Approximate values from a learned model for possibly hypothetical materials (not first-principles results)

With ML-r²SCAN+rVV10, we obtain for Pm-3m MgAg(111) on P63/mmc Ti2AlC(0001) a work function difference (MgAg minus Ti₂AlC) of -0.82 eV.

Calculations on R-3m PdCoO2(01-12) on Pm-3m TmAu(110) with ML-r²SCAN+rVV10 yield a work function difference (PdCoO₂ minus TmAu) of 1.57 eV.

With ML-r²SCAN+rVV10, we obtain for the Rh (110) (Fm3̄m)/Zr₅Te₆ (101̄1) (P3̄m1) interface a work function difference (Rh minus Zr₅Te₆) of 0.66 eV.

Calculations on the Mg (0001) (P6₃/mmc)/Cu₃Au (111) (Pm3̄m) interface with ML-r²SCAN+rVV10 yield a work function difference (Mg minus Cu₃Au) of -1.10 eV.

With ML-r²SCAN+rVV10, we obtain for the Fe (100) (Im3̄m)/Hf₃Al₃C₅ (0001) (P6₃/mmc) interface a work function difference (Fe minus Hf₃Al₃C₅) of 0.70 eV.

Calculations on I41/amd Sn(101) on Pm-3m LaPd3(110) with ML-r²SCAN+rVV10 yield a work function difference (Sn minus LaPd₃) of 0.05 eV.

Calculations on the NdCd (111) (Pm3̄m)/HfN (100) (Fm3̄m) interface with ML-r²SCAN+rVV10 yield a work function difference (NdCd minus HfN) of 0.88 eV.

Calculations on the Ti₅Si₄ (001) (P4₁2₁2)/Hf₅Te₄ (110) (I4/m) interface with ML-r²SCAN+rVV10 yield a work function difference (Ti₅Si₄ minus Hf₅Te₄) of 0.44 eV.